GeS₂ (germanium disulphide) (#14), S-site F (F_S), in the growth that favours it most by ML-r2SCAN+rVV10 with HSE06 band edges (remark: further charges may be stable) → formation energy with Fermi level in mid gap 1.2 eV
Ba2Ge (Pnma), Rb on Ba's site, in the growth that favours it most by ML-r2SCAN with HSE06 band edges (remark: further charges may be stable) → formation energy with Fermi level in mid gap 0.4 eV
AgZnGaS3 (Cm), Li on Zn's site, in the growth that favours it most by ML-r2SCAN+rVV10 with HSE06 band edges (remark: further charges may be stable) → formation energy with Fermi level in mid gap -0.2 eV
Y2MgSe4 (Fd-3m), Ti on Y's site, in the growth that favours it most by ML-r2SCAN+rVV10 with HSE06 band edges (remark: further charges may be stable) → formation energy with Fermi level in mid gap 0.4 eV
HfMo₂O₈ (hafnium molybdate) (#163), O-site I (I_O) by an ML model of the study of a defect (r2SCAN+rVV10, against HSE06's band edges) (remark: further charges may be stable) → defect's formation energy in mid-gap, under the growth that favours it 0.8 eV
CaMg2N2 (P-3m1), Mg on Ca's site, in the growth that favours it most by ML-r2SCAN with HSE06 band edges (remark: further charges may be stable) → formation energy with Fermi level in mid gap 1.0 eV
NaErO₂ (#15), O-site F (F_O), in the growth that favours it most by ML-r2SCAN with HSE06 band edges (remark: further charges may be stable) → formation energy with Fermi level in mid gap -0.4 eV
Sr₂BiAlS₅ (#36), Al antisite on the Sr site (Al_Sr), in the growth that favours it most by ML-r2SCAN+rVV10 with HSE06 band edges (remark: further charges may be stable) → formation energy with Fermi level in mid gap 1.6 eV